Ag3AuMg3Si2 in P-62m, No. 189
functional: ML-DFT (r2SCAN)
bulk modulus of elasticity: 87 GPa

GaHf3Pt3Sb2 in P-62m, No. 189
functional: ML-DFT (r2SCAN)
bulk modulus of elasticity: 158 GPa

Ni6Zn5Ge in P2
functional: ML-DFT (r2SCAN)
bulk modulus of elasticity: 171 GPa

Al5BaCu9Pd5 in C2/m, No. 12
functional: ML-DFT (r2SCAN)
bulk modulus of elasticity: 113 GPa